# Output of a DFT surrogate for materials that may not exist

the CdTe₀.₀₆₂₅S₀.₉₃₇₅/Al₀.₁₈₇₅In₀.₈₁₂₅As interface (substrate: InAs(001)) was studied in ML-HSE06 + SOC (remark: this method failed a lab check), where its ΔEc (second layer relative to the first layer) equals -0.12 eV.
Within ML-HSE06 + SOC, the Ga₀.₇₅Al₀.₂₅N/Al₀.₈₁₂₅In₀.₁₈₇₅N interface (substrate: GaN(0001)) (remark: this method failed a lab check) is found to have a ΔEc (second layer relative to the first layer) of 0.03 eV.
Hg0.625Zn0.375S0.8125Te0.1875/Zn0.8125Cd0.1875Se on Ge(001) was studied in ML-HSE06 + SOC (remark: this method failed a lab check), where its ΔEc (second layer relative to the first layer) equals 1.00 eV.
Within ML-HSE06 + SOC, AlAs0.0625Sb0.9375/CdSe0.375Te0.625 on MgSe0.25Te0.75(110) (remark: this method failed a lab check) is found to have a ΔEc (second layer relative to the first layer) of -0.83 eV.
Within ML-HSE06 + SOC, the Ga₀.₆₂₅Al₀.₃₇₅P/Al₀.₉₃₇₅In₀.₀₆₂₅P interface (substrate: InP(110)) (remark: this method failed a lab check) is found to have a ΔEc (second layer relative to the first layer) of 0.03 eV.
the GaAs/Al₀.₅Ga₀.₅As₀.₈₁₂₅Sb₀.₁₈₇₅ interface (substrate: In₀.₂₅Al₀.₇₅As(001)) was studied in ML-HSE06 + SOC (remark: this method failed a lab check), where its ΔEc (second layer relative to the first layer) equals 0.49 eV.
Within ML-HSE06 + SOC, the Ga₀.₂₅Al₀.₇₅N/In₀.₂₅Al₀.₁₈₇₅Ga₀.₅₆₂₅N interface (substrate: GaN(101̄0)) (remark: this method failed a lab check) is found to have a ΔEc (second layer relative to the first layer) of -1.16 eV.
the AlSb₀.₁₈₇₅As₀.₈₁₂₅/Ga₀.₃₁₂₅Al₀.₆₈₇₅As interface (substrate: InP(001)) was studied in ML-HSE06 + SOC (remark: this method failed a lab check), where its ΔEc (second layer relative to the first layer) equals 0.06 eV.
Within ML-HSE06 + SOC, the GaSb/Al₀.₃₇₅Ga₀.₆₂₅As₀.₅₆₂₅Sb₀.₄₃₇₅ interface (substrate: In₀.₇₅Al₀.₂₅As(110)) (remark: this method failed a lab check) is found to have a ΔEc (second layer relative to the first layer) of -0.23 eV.
Within ML-HSE06 + SOC, the Ga₀.₃₁₂₅In₀.₆₈₇₅As/InP₀.₇₅As₀.₂₅ interface (substrate: In₀.₇₅Ga₀.₂₅As(001)) (remark: this method failed a lab check) is found to have a ΔEc (second layer relative to the first layer) of 0.31 eV.
Within ML-HSE06 + SOC, MgSe/In0.9375Ga0.0625P on GaSb(110) (remark: this method failed a lab check) is found to have a ΔEc (second layer relative to the first layer) of -0.98 eV.
Si0.65625Ge0.34375/Si0.125Ge0.84375Sn0.03125 on Si0.5Ge0.5(001) was studied in ML-HSE06 + SOC (remark: this method failed a lab check), where its ΔEc (second layer relative to the first layer) equals 0.33 eV.